ML estimates for materials that may not exist:

Calculations on RbLi(ClO4)2 (P21/m) with ML-r2SCANh yield an estimated band gap of 7.69 eV.